Neural-network predictions for materials that may not exist (not simulated directly).

Task: estimate the ML-r²SCAN+rVV10 result for Al<sub>0.41</sub>Si<sub>0.28</sub>Mg<sub>0.22</sub>K<sub>0.09</sub>O<sub>1.44</sub> glass (remark: a learned potential made the glass).
Answer: Young's modulus 90 GPa

Q: What does ML-DFT (r2SCAN) give for Mg<sub>2</sub>Rh<sub>6</sub>N [Fm-3m]?
A: The plasma energy ħω_p is 5.14 eV.

Q: What does ML-r²SCAN with HSE06 band edges give for VRh on ZnO(0001) (remark: this method failed a lab check)?
A: The Schottky barrier height for electrons is -0.48 eV.

Q: What does ML-r²SCAN+rVV10 with HSE06 band edges give for Fm-3m NiSi2(110) on Cmc21 K2S3(010), fit 3 (remark: this method failed a lab check)?
A: The Schottky barrier height for electrons is 0.92 eV.